Estimates for ideal, clean interfaces

Within surrogate r2SCAN+rVV10, delafossite PtCoO$_2$(0001) deposited on tetragonal Sr$_2$ZnN$_2$(001) (remark: this method failed a lab check: work of separation) is found to have a work of separation of 2.55 J/m².
Within surrogate r2SCAN+rVV10, Y(0001) in contact with ZrO$_2$(100) (polar orthorhombic hafnia structure) (remark: this method failed a lab check: a work of adhesion's change between two substrates) is found to have a work of separation of 2.48 J/m².
cubic SrHg(100) deposited on t-HfO$_2$(100) was studied in surrogate r2SCAN+rVV10 (remark: this method failed a lab check: work of separation), where its work of separation equals 1.19 J/m².
Within surrogate r2SCAN+rVV10, Fm-3m Au(111) on Fd-3m HfMo2(110) is found to have a work of separation of 4.15 J/m².
orthorhombic Sr$_2$SnS$_4$(010) deposited on cubic pyrochlore Ca$_2$Nb$_2$O$_7$(110) was studied in surrogate r2SCAN+rVV10, where its work of separation equals 0.88 J/m².
Pm-3m ScPt3(100) on F-43m AlAs(110) was studied in surrogate r2SCAN+rVV10 (remark: this method failed a lab check: work of separation), where its work of separation equals 2.63 J/m².
Within surrogate r2SCAN+rVV10, hexagonal Tc(0001) deposited on tetragonal MgF$_2$(101) (remark: this method failed a lab check: work of separation) is found to have a work of separation of 0.93 J/m².
Within surrogate r2SCAN+rVV10, Pnma Ba3GeO(010) on R-3c LaAlO3(01-12) is found to have a work of separation of 2.67 J/m².
Within surrogate r2SCAN+rVV10, inverse perovskite Ti$_3$AlN(100) deposited on cubic Ge(100) (remark: this method failed a lab check: work of separation) is found to have a work of separation of 3.35 J/m².
Within surrogate r2SCAN+rVV10, hexagonal MgB$_2$(0001) deposited on cubic GaAs(111)B (remark: this method failed a lab check: work of separation) is found to have a work of separation of 1.98 J/m².
Within surrogate r2SCAN+rVV10, trigonal SrZn$_2$P$_2$(0001) deposited on cubic ZnSe(111)A is found to have a work of separation of 0.89 J/m².
bcc Cr(111) deposited on cubic LaPb$_3$(100) was studied in surrogate r2SCAN+rVV10, where its work of separation equals 2.12 J/m².
Within surrogate r2SCAN+rVV10, cubic ScAl$_3$(110) deposited on α-Co$_2$Si(101) is found to have a work of separation of 3.94 J/m².
Within surrogate r2SCAN+rVV10, hexagonal Pt$_2$Ge(10-10) deposited on face-centered cubic Pb(110) is found to have a work of separation of 1.97 J/m².
hexagonal YGa$_2$(10-11) deposited on orthorhombic CrB(111) was studied in surrogate r2SCAN+rVV10, where its work of separation equals 2.77 J/m².
Within surrogate r2SCAN+rVV10, hexagonal NbN(10-11) deposited on anosovite-type Ta$_3$N$_5$(110) (remark: this method failed a lab check: work of separation) is found to have a work of separation of 2.86 J/m².
Within surrogate r2SCAN+rVV10, P3121 AlPO4(0001) on P-3m1 BaMg2Bi2(0001) is found to have a work of separation of 1.77 J/m².
Within surrogate r2SCAN+rVV10, Pd(001) in contact with PdSi(111) (MnP structure) (remark: this method has passed no lab check, and failed one on pairs that react) is found to have a work of separation of 4.05 J/m².
α-Ga(100) deposited on cubic ZrN(100) was studied in surrogate r2SCAN+rVV10, where its work of separation equals 1.63 J/m².
NaCl-type TbAs(100) deposited on cubic ZnTe(100) was studied in surrogate r2SCAN+rVV10 (remark: this method failed a lab check: work of separation), where its work of separation equals 0.86 J/m².
Within surrogate r2SCAN+rVV10, CsCl-type VTc(100) deposited on rhombohedral HgIn(10-14) is found to have a work of separation of 3.02 J/m².
orthorhombic Cu$_2$GeTe$_3$(010) deposited on trigonal TiSe$_2$(0001) was studied in surrogate r2SCAN+rVV10, where its work of separation equals 0.28 J/m².
P63/mmc NbSe2(0001) on Pm-3m MgAu(111) was studied in surrogate r2SCAN+rVV10, where its work of separation equals 1.37 J/m².
A15 Nb$_3$Au(100) deposited on orthorhombic CrB(010) was studied in surrogate r2SCAN+rVV10, where its work of separation equals 4.66 J/m².
monoclinic In$_2$Ge$_2$O$_7$(010) deposited on NaCl-type TmN(100) was studied in surrogate r2SCAN+rVV10, where its work of separation equals 1.65 J/m².
Within surrogate r2SCAN+rVV10, Y(0001) on Al2SiO5(001) (andalusite structure) (remark: this method failed a lab check: a work of adhesion's change between two substrates) is found to have a work of separation of 2.2 J/m².
rhombohedral HgIn(11-20) deposited on body-centered cubic Na(100) was studied in surrogate r2SCAN+rVV10, where its work of separation equals 1.22 J/m².
Within surrogate r2SCAN+rVV10, P-6m2 NbN(10-10) on I4/mmm ZrH2(101) is found to have a work of separation of 2.68 J/m².
Within surrogate r2SCAN+rVV10, Cu3Au-type VIr$_3$(100) deposited on t-ZrO$_2$(100) (remark: this method failed a lab check: work of separation) is found to have a work of separation of 2.4 J/m².
fcc Cu(111) deposited on tetragonal MnIr(101) was studied in surrogate r2SCAN+rVV10, where its work of separation equals 3.5 J/m².
hexagonal Ti$_2$GaC(0001) deposited on monoclinic ScNbO$_4$(010) was studied in surrogate r2SCAN+rVV10 (remark: this method failed a lab check: work of separation), where its work of separation equals 2.76 J/m².
tetragonal Ti$_4$O$_5$(100) deposited on tetragonal CaO$_2$(001) was studied in surrogate r2SCAN+rVV10 (remark: this method failed a lab check: work of separation), where its work of separation equals 5.08 J/m².